PtB2Bi2 in P4bm was studied in ML-r2SCAN+rVV10, where its shear modulus equals 27.2 GPa. Zn2MnSnO6 in P222_1 was studied in ML-r2SCAN+U, where its shear modulus equals 76 GPa. Ba3Sr6Zn4In4Rh2 in Cm was studied in ML-r²SCAN, where its shear modulus equals 12.5 GPa. Sm5BeSi2 in R3 was studied in ML-r2SCAN+rVV10, where its shear modulus equals 30.3 GPa. Within ML-r²SCAN, Ga2Ge3As4O19 in P312 is found to have a shear modulus of 53 GPa. Within ML-r²SCAN, Ba2HBr2Cl in P4/nmm is found to have a shear modulus of 15.9 GPa. Mg2Mn6ZnS12 in P1 was studied in ML-r²SCAN, where its shear modulus equals 23.5 GPa. Within ML-r²SCAN, Ti3W4Fe8 in P4_2mc is found to have a shear modulus of 88 GPa. Within ML-r²SCAN, Pd4SiAl7 in P-3m1 is found to have a shear modulus of 49 GPa. Within ML-r²SCAN, Pt2Zn11 in P3_1 is found to have a shear modulus of 52 GPa. Rh2Sn2S5 in C2/m was studied in ML-r2SCAN+rVV10, where its shear modulus equals 27.7 GPa. Within ML-r2SCAN+rVV10, magnesium indium selenide in P1 is found to have a shear modulus of 15.6 GPa.